# A fitted model's guesses for known or invented materials

ML-r2SCAN and HSE06 run on Ba3YScSn3S9 in P-1 finished: ionic dielectric constant = 20.3
ML-r²SCAN run on Tl3GaSiO5 in Pna21 finished: ionic dielectric constant = 13.2
ML-r2SCAN+U and HSE06 run on SrPbCdO2Cl2 in Cm finished: ionic dielectric constant = 10.2
ML-r²SCAN run on HgZnSe2 in Pmn21 finished: ionic dielectric constant = 6.8
ML-r2SCAN and r2SCAN+rVV10 run on Sr(HGeO3)2 in P-1 finished: ionic dielectric constant = 4.8
ML-r²SCAN run on Sr3MgGeO6 in R-3c finished: ionic dielectric constant = 9.5
ML-r²SCAN run on LiTiO(AsO4) in Pnma finished: ionic dielectric constant = 10.1
ML-r2SCAN and PBEsol+U run on Cu4MgSi2S7 in C2 finished: ionic dielectric constant = 1.95
ML-r2SCAN+U and HSE06 run on LiCrMo4O10 in Pnc2 finished: ionic dielectric constant = 8.6
ML-r²SCAN run on LaAlW2Au2O12 in P21 finished: ionic dielectric constant = 9.4
ML-r²SCAN run on CsZnCrTe3 in P21/m finished: ionic dielectric constant = 4.10
ML-r2SCAN and r2SCAN+rVV10 run on C14H10O6Po in C2/m finished: ionic dielectric constant = 1.83
ML-r2SCAN+U and HSE06 run on FeSeF7 in C2/c finished: ionic dielectric constant = 6.2
ML-r²SCAN run on MgCdTe2 in P-4m2 finished: ionic dielectric constant = 2.74
ML-r2SCAN and HSE06 run on In2Co2GeS7 in P21/c finished: ionic dielectric constant = 4.8
ML-r2SCAN+U and HSE06 run on SrSnF5 in C2/c finished: ionic dielectric constant = 5.1